Q: What does ML-r2SCAN give for Gd2MgZrO6 (Cm)?
A: The hole mass is 2.77 m_e.

Q: What does ML-r2SCAN give for the (102) surface of Mn3Sn2 (Pnma)?
A: The work function is 4.28 eV.